# Surrogate-model predictions (not calculations)

ML-r2SCAN+rVV10 run on Cs4Y3NpS8 (R-3m) finished: formation energy = -2.11 eV atom⁻¹
ML-HSE06 hybrid DFT run on triclinic BiN3O9 (P-1, #2) finished: formation energy = -0.46 eV atom⁻¹